The following values are all machine-learning estimates of the named functional's results, rather than calculations or measurements. Some random noise has been added.

Method: ML-estimated DFT-HSE06; property: binding energy (positive if they attract) (between neutral defects); structure: C at the O position adjacent to H at the O position in quartz-type GeO2; value: 1.00 eV.
Next is a sodium–cadmium defect pair (Na_i–Cd_Ge) in α-Ge, where ML-estimated DFT-HSE06 puts the pair binding energy (energy released on pairing) for neutral pair from neutral constituents at about 1.5 eV.
ML-estimated DFT-r2SCAN energy of segregation (dopant at the optimal interface site minus dopant in the semiconductor) for an interface between MoN (rock salt) and Si(110) containing Sn on a host lattice site (remark: an idealized interface): -0.3 eV.
For substitutional Co next to a Hf interstitial defect (Co(Ge)–Hf(i)) in diamond-cubic germanium, the E_bind (neutral defects, positive if bound) at the ML-estimated DFT-HSE06 level of theory is about 2.2 eV.
The predicted binding energy (positive if they attract) (between neutral defects) for Sr on Si's site next to interstitial B in HfSiO4 (I41/amd), using ML-estimated DFT-HSE06, is about 9.4 eV.
Method: ML-estimated DFT-HSE06; property: complex binding energy (neutral pair from neutral constituents, positive = bound); structure: Se on F's site next to Zr on Ca's site in CaF2 (Fm-3m); value: about 5.6 eV.
